Surrogate-model predictions for real and hypothetical materials (not calculations):

BaCaAu4 (No. 216) was studied in ML-r2SCAN, where its energy of the lowest plasmon mode equals 9.1 eV.
YCu3Al2 (No. 191) was studied in ML-r2SCAN, where its energy of the lowest plasmon mode equals 14.5 eV.
Y3RhPd2GaSn2 (No. 107) was studied in ML-r2SCAN, where its energy of the lowest plasmon mode equals 13.7 eV.
SrYIn2Zn (No. 44) was studied in ML-r2SCAN, where its energy of the lowest plasmon mode equals 11.7 eV.
Within ML-r2SCAN, Nb2Mo2C3 (No. 65) is found to have an energy of the lowest plasmon mode of 21.7 eV.
Within ML-r2SCAN, Au7In6 (No. 166) is found to have an energy of the lowest plasmon mode of 10.1 eV.
Within ML-r2SCAN, Sr4CoNi3N3O (No. 129) is found to have an energy of the lowest plasmon mode of 9.7 eV.
Within ML-r2SCAN, SrScNi2Cu (No. 119) is found to have an energy of the lowest plasmon mode of 10.6 eV.